Rough figures, taken from calculations and perturbed at random

When the nearest-neighbour configuration of a single S atom replacing C and one C atom in an interstitial position in 4H-SiC is calculated with approximate HSE06 (remark: S_C–C_i(0) has rearranged away from the named sites; S_C–C_i(-1) has rearranged away from the named sites), the transition level for 0/-1 relative to the VBM is 2.45 eV.

We ran approximate HSE06 on a single P atom replacing Se next to an empty W lattice site in 2H-WSe2 (space group P63/mmc) (remark: P_Se–v_W(-3) may not be converged; P_Se–v_W can rearrange into a lower defect) and found that its binding energy of the complex formed via P_Se(-1) + v_W(-2) → P_Se–v_W(-3) is -0.47 eV.

We ran approximate HSE06 on a Sc_Hf substitution beside substitutional fluorine on the oxygen sublattice in monoclinic HfO2 and found that its energy lowering upon pairing, F_O(+1) + Sc_Hf(-1) → F_O–Sc_Hf(0) is 0.49 eV.

We ran approximate HSE06 on Sc on Hf's site next to Ta on Hf's site in HfZrO4 (space group Pc) (an ordered alloy) and found that its energy of the +1/0 transition above the valence band top is 0.36 eV.

When one N atom in place of a host B atom next to an extra H atom between lattice sites in bulk hexagonal BN is calculated with approximate HSE06 (remark: N_B(+2) may not be converged), the binding energy when E_F lies at the valence band's top is -0.84 eV.

When selenium in place of one phosphorus atom next to the phosphorus vacancy in zinc-blende InP is calculated with approximate HSE06 (remark: the host may rearrange around Se_P–v_P(0)), the ε(+2/0) referenced to the valence band edge is 0.99 eV.

When interstitial Ni [0] in garnet Y3Al5O12 is calculated with approximate r2SCAN, the diffusion barrier (in all three dimensions) is 0.25 eV.

We ran approximate r2SCAN on Mg on interstitial sites [+2] in Ge (space group Fd-3m) (diamond-cubic) and found that its diffusion barrier (in all three dimensions) is 0.71 eV.

We ran approximate HSE06 on Pd_int in charge state 0 in GaP (zinc-blende) and found that its migration barrier (in all three dimensions) is 0.25 eV.

When the As_Si substitutional defect paired with B at a site normally held by Si at nearest-neighbour distance in α-quartz SiO2 is calculated with approximate HSE06 (remark: the host may rearrange around As_Si–B_Si(-2)), the transition level above valence band (0/-2) is 5.64 eV.

We ran approximate HSE06 on the interstitial Ta atom carrying total charge +2 in YOF (rhombohedral, unpaired electrons: 1) (remark: In r2SCAN the search met a form with two or more host atoms on other elements' sites, 2.2 eV under the path's top) and found that its kinetic barrier to long-range diffusion (within the (0 0 1) plane) is 4.11 eV.

We ran approximate HSE06 on a Mg atom occupying a C site beside Mg substituting for C in diamond and found that its binding energy of the complex formed via Mg_C(-1) + Mg_C(-1) → Mg_C–Mg_C(-2) is 4.4 eV.

We ran approximate HSE06 on Hf on Zr's site next to Ti on Zr's site in monoclinic ZrO2 and found that its association energy for Hf_Zr(0) + Ti_Zr(-2) → Hf_Zr–Ti_Zr(-2) is 0.47 eV.

When the N_O-H_i complex in anatase TiO2 (space group I41/amd) is calculated with approximate HSE06 (remark: the host may rearrange around N_O–H_i(+8); N_O–H_i(+8) may not be converged; the host may rearrange around N_O(+7); N_O(+7) may not be converged), the stabilization energy of the pair in N_O(+7) + H_i(+1) → N_O–H_i(+8) is -0.5 eV.

When interstitial Zn diffusion in Al2O3 (space group C2/m) (θ-phase, charge +2) is calculated with approximate r2SCAN, the activation energy for migration (along [0 1 0]) is 0.68 eV.

We ran approximate HSE06 on the +2 state of interstitial Mo in GeO2 (rutile, unpaired electrons: 2) and found that its activation energy for migration (along [0 0 1]) is 1.89 eV.